amorphous BeO on monolayer MoTe2 / ML-r2SCAN with hybrid band edges (remark: a learned potential made the glass; this method failed a lab check) / electron barrier: 3.49 eV
amorphous Sc0.9Ta0.1O1.37N0.15 on GaN / ML-r2SCAN with hybrid band edges (remark: a learned potential made the glass; this method failed a lab check) / electron barrier: 1.50 eV
amorphous Sc0.6Nd0.4O1.5 on GaN / ML-r2SCAN with hybrid band edges (remark: a learned potential made the glass; this method failed a lab check; 4f levels left out) / electron barrier: 1.61 eV
amorphous Al0.5Zr0.5O1.07N0.46 on GaN / ML-r2SCAN with hybrid band edges (remark: a learned potential made the glass; this method failed a lab check) / electron barrier: 1.17 eV
GaAs with an a-Sc2Si2O7 overlayer / ML-r2SCAN with hybrid band edges (remark: a learned potential made the glass; this method failed a lab check) / electron barrier: 2.82 eV
In2AsP with an a-Zn0.9Si0.1O1.1 overlayer / ML-r2SCAN with hybrid band edges (remark: a learned potential made the glass; this method failed a lab check) / electron barrier: 0.85 eV
GaAs with an a-Sc0.9Ta0.1O1.6 overlayer / ML-r2SCAN with hybrid band edges (remark: a learned potential made the glass; this method failed a lab check) / electron barrier: 1.92 eV
4H-SiC with an a-BeGeO3 overlayer / ML-r2SCAN with hybrid band edges (remark: a learned potential made the glass; this method failed a lab check) / electron barrier: 0.49 eV
Si with an a-Ti0.7Al0.3O1.85 overlayer / ML-r2SCAN with hybrid band edges (remark: a learned potential made the glass; this method failed a lab check) / electron barrier: 0.25 eV
Ge with an a-SiO1.45N0.36 overlayer / ML-r2SCAN with hybrid band edges (remark: a learned potential made the glass; this method failed a lab check) / electron barrier: 3.97 eV
GaN with an a-Nb0.9Pr0.1O2.4 overlayer / ML-r2SCAN with hybrid band edges (remark: a learned potential made the glass; this method failed a lab check; 4f levels left out) / electron barrier: 0.90 eV
AlGaAs2 with an a-Al0.9B0.1O1.5 overlayer / ML-r2SCAN with hybrid band edges (remark: a learned potential made the glass; this method failed a lab check) / electron barrier: 1.54 eV